Compound & Symmetry & System & Method & Remark & Result \\
\hline
U7N12 & R-3 & Yb on N's site, in the growth that favours it most & ML-r2SCAN with HSE06 band edges & further charges may be stable & formation energy ΔE_f with the Fermi level at the center of the bandgap 2.8 eV \\
Re(0001) on HfO2(001) (tetragonal zirconia structure) & - & - & ML-r2SCAN+rVV10 & this method failed a lab check & interface separation energy 1.6 J/m2 \\